# A fitted model's guesses for known or invented materials (not calculations)

interface of InP with GaAs1−xSbx (x = 0.3125), coherently strained to (001)-oriented InAs | ML-HSE06 + spin-orbit coupling (remark: this method failed a lab check) | band offset VBM(InP) − VBM(GaAs0.6875Sb0.3125): -0.70 eV
interface of In0.5Ga0.5P0.75Sb0.25 with In0.4375Al0.375Ga0.1875As, coherently strained to (110)-oriented GaAs | ML-HSE06 + spin-orbit coupling (remark: this method failed a lab check) | band offset VBM(In0.5Ga0.5P0.75Sb0.25) − VBM(In0.4375Al0.375Ga0.1875As): 0.25 eV
In0.4375Ga0.5625As/Al0.625Ga0.375As0.5625Sb0.4375 on GaP(001) | ML-HSE06 + spin-orbit coupling (remark: this method failed a lab check) | band offset VBM(In0.4375Ga0.5625As) − VBM(Al0.625Ga0.375As0.5625Sb0.4375): -0.19 eV
interface of GaAs with GaAs1−xSbx (x = 0.1875), coherently strained to (001)-oriented GaAs0.875Sb0.125 | ML-HSE06 + spin-orbit coupling (remark: this method failed a lab check) | band offset VBM(GaAs) − VBM(GaAs0.8125Sb0.1875): -0.20 eV
interface of In0.6875Ga0.3125As0.5625P0.4375 with InxAl1−xAs (x = 0.4375), coherently strained to (001)-oriented In0.375Al0.625As | ML-HSE06 + spin-orbit coupling (remark: this method failed a lab check) | band offset VBM(In0.6875Ga0.3125As0.5625P0.4375) − VBM(In0.4375Al0.5625As): 0.14 eV
In0.9375Ga0.0625P/Ge on GaAs(001) | ML-HSE06 + spin-orbit coupling (remark: this method failed a lab check) | band offset VBM(In0.9375Ga0.0625P) − VBM(Ge): -0.82 eV
interface of InxGa1−xSb (x = 0.3125) with In0.125Ga0.875As0.125Sb0.875, coherently strained to (001)-oriented AlAs0.4375P0.5625 | ML-HSE06 + spin-orbit coupling (remark: this method failed a lab check) | band offset VBM(In0.3125Ga0.6875Sb) − VBM(In0.125Ga0.875As0.125Sb0.875): 0.19 eV
Ge/AlAs0.3125P0.5625Sb0.125 on Si(001) | ML-HSE06 + spin-orbit coupling (remark: this method failed a lab check) | band offset VBM(Ge) − VBM(AlAs0.3125P0.5625Sb0.125): 1.16 eV
interface of AlSb with ZnSe1−xTex (x = 0.25), coherently strained to (001)-oriented In0.375Al0.625As | ML-HSE06 + spin-orbit coupling (remark: this method failed a lab check) | band offset VBM(AlSb) − VBM(ZnSe0.75Te0.25): 1.15 eV
interface of AlxGa1−xSb (x = 0.625) with In0.3125Al0.6875As0.125Sb0.875, coherently strained to (110)-oriented ZnSe0.1875Te0.8125 | ML-HSE06 + spin-orbit coupling (remark: this method failed a lab check) | band offset VBM(Al0.625Ga0.375Sb) − VBM(In0.3125Al0.6875As0.125Sb0.875): 0.01 eV
interface of CdSe with MgSe, coherently strained to (001)-oriented Zn0.625Cd0.375Se | ML-HSE06 + spin-orbit coupling (remark: this method failed a lab check) | band offset VBM(CdSe) − VBM(MgSe): 0.95 eV
interface of Si1−xGex (x = 0.8125) with Al0.3125Ga0.6875As0.6875Sb0.3125, coherently strained to (001)-oriented GaAs | ML-HSE06 + spin-orbit coupling (remark: this method failed a lab check) | band offset VBM(Si0.1875Ge0.8125) − VBM(Al0.3125Ga0.6875As0.6875Sb0.3125): 0.14 eV